Surrogate-model predictions

Calculations on CaSnO$_3$(001) covered by Ti(0001) with ML-predicted r2SCAN+rVV10 (remark: this method failed a lab check: a work of adhesion's change between two substrates) yield a work of separation of 5.03 J/m².
Calculations on Li(110) on Pd2Si(0001) (Fe2P structure) with ML-predicted r2SCAN+rVV10 (remark: this method has passed no lab check, and failed one on pairs that react) yield a work of separation of 2.31 J/m².
Calculations on Fm-3m Au(100) on Pm-3m YB6(110) with ML-predicted r2SCAN+rVV10 yield a work of separation of 2.3 J/m².
Calculations on Pnma Ru$_4$Si$_3$(010)/Fm$\bar{3}$m HfO$_2$(110) with ML-predicted r2SCAN+rVV10 (remark: this method failed a lab check: work of separation) yield a work of separation of 1.54 J/m².
Calculations on I4$_1$/amd ZrSiO$_4$(100)/P3$_1$21 BaZnO$_2$(10$\bar{1}$0) with ML-predicted r2SCAN+rVV10 yield a work of separation of 1.73 J/m².
With ML-predicted r2SCAN+rVV10, we obtain for P6$_3$mc ZnO(11$\bar{2}$0)/R$\bar{3}$ CaPtF$_6$(01$\bar{1}$2) a work of separation of 0.96 J/m².
With ML-predicted r2SCAN+rVV10, we obtain for Fm$\bar{3}$m Co$_2$FeAl(110)/Pm$\bar{3}$m PrMg(100) a work of separation of 2.93 J/m².
With ML-predicted r2SCAN+rVV10, we obtain for Pm-3m HoRh(110) on Pm-3m BaZrO3(110) (remark: this method failed a lab check: work of separation) a work of separation of 1.74 J/m².
Calculations on F$\bar{4}$3m InAs(111)A/Pnma ThSe$_2$(001) with ML-predicted r2SCAN+rVV10 yield a work of separation of 0.91 J/m².
Calculations on Fm-3m Ir2P(110) on R-3m Bi3Se4(0001) with ML-predicted r2SCAN+rVV10 yield a work of separation of 1.54 J/m².
With ML-predicted r2SCAN+rVV10, we obtain for Pm$\bar{3}$m NbIr$_3$(110)/P$\bar{6}$2m TaN(10$\bar{1}$1) a work of separation of 4.19 J/m².
With ML-predicted r2SCAN+rVV10, we obtain for Pm$\bar{3}$m AuZn(110)/P$\bar{3}$m1 SrMg$_2$N$_2$(0001) (remark: this method failed a lab check: work of separation) a work of separation of 1.51 J/m².